# Properties predicted by machine learning for real and hypothetical materials (not calculations)

Calculations on Al alloyed with Ga (T = 500 K) with ML-r2SCAN meta-GGA yield a grain boundary segregation free energy of -0.2 eV.